Neither calculated nor measured, every value below is a machine-learned model's estimate of what the named method would find. Some random noise has been added.

ML-predicted r²SCAN | an overlayer of Pd(111) on wurtzite-structured BeO(10-10) with Cl impurities at 1.0e15 cm⁻² at the buried interface (remark: not checked against measurements) | relaxed work of adhesion | 0.07 J/m2
When CuAu(101) in contact with Co2Si-structured Ni2Si(210) across an interface containing H impurities at 1.3e15 cm⁻² (remark: this method has passed no lab check, and failed one on pairs that react) is treated with ML-predicted r2SCAN+rVV10, the relaxed work of separation (impurity left on the energetically preferred surface) is 1.33 J/m2.
The short answer is that the ML-predicted r²SCAN interfacial work of separation (both surfaces relaxed, impurity retained by the one that binds it more strongly) for an overlayer of Re(0001) on anti-anatase-structured Mo2N(001) with N impurities at 6.7e14 cm⁻² at the buried interface (remark: not checked against measurements) is about 2.7 J/m2.
Note that the ML-predicted r2SCAN+rVV10 relaxed interfacial work of separation for the interface between Ru(0001) and tugarinovite-structured MoO2(-101) containing C at 0.62 monolayer coverage (remark: this method has passed no lab check, and failed one on pairs that react) is about 2.6 J/m2.
With the ML-predicted r2SCAN+rVV10 functional, the relaxed work of adhesion for In(101) in contact with sinoite-structured Si2N2O(010) across an interface containing 4.7e14 atoms/cm² of Al (remark: this method failed its lab check) works out to 1.1 J/m2.
Within the ML-predicted r²SCAN approximation, the relaxed work of separation (cost per unit area of detaching the film, with the impurity on the more favourable face) for the CuAu(101)-on-FeB-structured TiSi(210) interface carrying C at 0.41 monolayer coverage (remark: not checked against measurements) takes the value about 1.6 J/m2.
With the ML-predicted r²SCAN functional, the relaxed adhesion energy (work per area to split the interface, minimized over which surface keeps the impurity) for Cu(111) on BaO-terminated cubic perovskite-structured BaZrO3(001) with Cl at 0.15 monolayer coverage where the two meet (remark: not checked against measurements) works out to about 0.3 J/m2.
